Pd8Fe7Ga5Cr14U in Immm by ML-DFT-r2SCAN -> imaginary dielectric function ε2 (interband only) at 0.75 eV 48
Ti6Ge2Si in P-62m by ML-DFT-r2SCAN -> imaginary dielectric function ε2 (interband only) at 0.75 eV 36
PdAuAl3 in I4mm by ML-DFT-r2SCAN -> imaginary dielectric function ε2 (interband only) at 0.75 eV 17
CuPd2Ge4 in R-3m by ML-DFT-r2SCAN -> imaginary dielectric function ε2 (interband only) at 0.75 eV 59
Pb3Te2 in P-31m by ML-r2SCAN+rVV10 -> imaginary dielectric function ε2 (interband only) at 0.75 eV 11
dibismuth tetroxide (BiO2) in I4/m by ML-DFT-r2SCAN -> imaginary dielectric function ε2 (interband only) at 0.75 eV 4.1
Ga3CoY3B2 in P-62m by ML-DFT-r2SCAN -> imaginary dielectric function ε2 (interband only) at 0.75 eV 24
ZnPd3Ba2Ge4 in P-4m2 by ML-DFT-r2SCAN -> imaginary dielectric function ε2 (interband only) at 0.75 eV 38
PtZrGe2 in P4/nmm by ML-DFT-r2SCAN -> imaginary dielectric function ε2 (interband only) at 0.75 eV 53
RuVNb in P4/nmm by ML-DFT-r2SCAN -> imaginary dielectric function ε2 (interband only) at 0.75 eV 61
GaTa4C2Se in P-6m2 by ML-DFT-r2SCAN -> imaginary dielectric function ε2 (interband only) at 0.75 eV 48
titanium dinitride (TiN2) in Pnma by ML-DFT-r2SCAN -> imaginary dielectric function ε2 (interband only) at 0.75 eV 20
La2CrCa4 in P-4m2 by ML-r2SCAN+rVV10 -> imaginary dielectric function ε2 (interband only) at 0.75 eV 46
CoMg2 in I4/mmm by ML-DFT-r2SCAN -> imaginary dielectric function ε2 (interband only) at 0.75 eV 22
TaHfGeC in P-6m2 by ML-DFT-r2SCAN -> imaginary dielectric function ε2 (interband only) at 0.75 eV 32
Rh10Ni21Fe12Zn3 in P4/m by ML-DFT-r2SCAN -> imaginary dielectric function ε2 (interband only) at 0.75 eV 41
Nb3Se2 in P-3m1 by ML-DFT-r2SCAN -> imaginary dielectric function ε2 (interband only) at 0.75 eV 35
PdAlMg2 in P4/mmm by ML-DFT-r2SCAN -> imaginary dielectric function ε2 (interband only) at 0.75 eV 46
Rh5Sn4In6Eu3La3 in I4/mmm by ML-DFT-r2SCAN -> imaginary dielectric function ε2 (interband only) at 0.75 eV 43
Ga2Au in C2/c by ML-DFT-r2SCAN -> imaginary dielectric function ε2 (interband only) at 0.75 eV 46
Ir6In in Cmcm by ML-DFT-r2SCAN -> imaginary dielectric function ε2 (interband only) at 0.75 eV 95
Pt3PdSr2Si4 in P-4m2 by ML-DFT-r2SCAN -> imaginary dielectric function ε2 (interband only) at 0.75 eV 54
Co2Zn5Nb4Si3 in P21/m by ML-DFT-r2SCAN -> imaginary dielectric function ε2 (interband only) at 0.75 eV 42
HfCu3 in Fm-3m by ML-DFT-r2SCAN -> imaginary dielectric function ε2 (interband only) at 0.75 eV 34